Machine-learning estimates, not calculations

According to estimated r²SCAN+rVV10, R-3m MgCN2(01-12) on R-3m RbTmS2(10-11) has a work of separation W_sep of 0.34 J/m^2.
According to estimated r²SCAN+rVV10, Pm-3m CsBr(110) on I-42m Cu2HgSiTe4(110) has a work of separation W_sep of 0.4 J/m^2.
At the estimated r²SCAN+rVV10 level, Fm-3m Pd(110) on P63/mcm Zr5Ge3(10-10) shows a work of separation W_sep of 4.86 J/m^2.
According to estimated r²SCAN+rVV10, Fm-3m Co2MnGa(110) on Im-3m Cr(110) has a work of separation W_sep of 4.92 J/m^2.
At the estimated r²SCAN+rVV10 level, TiRu(110)/Pb(111) shows a work of separation W_sep of 2.43 J/m^2.
At the estimated r²SCAN+rVV10 level, Au(100)/SrZn2As2(10-11) (remark: this method failed a lab check: work of separation) shows a work of separation W_sep of 1.3 J/m^2.
According to estimated r²SCAN+rVV10, PdGe(111)/ZrN(100) has a work of separation W_sep of 2.05 J/m^2.
According to estimated r²SCAN+rVV10, AlInP2(001) [zincblende (100)]/tetragonal HfO2(001) has a work of separation W_sep of 0.54 J/m^2.
According to estimated r²SCAN+rVV10, TiN(100)/W2C(101) has a work of separation W_sep of 3.32 J/m^2.
At the estimated r²SCAN+rVV10 level, Ni(111) on IrO2(100) (remark: this method has passed no lab check, and failed one on pairs that react) shows a work of separation W_sep of 3.08 J/m^2.
According to estimated r²SCAN+rVV10, AgMg(110) on KMgF3(110) (remark: this method failed a lab check: a work of adhesion's change between two substrates) has a work of separation W_sep of 0.68 J/m^2.
According to estimated r²SCAN+rVV10, Bi4Ge3O12(110)/CdCN2(01-12) has a work of separation W_sep of 0.76 J/m^2.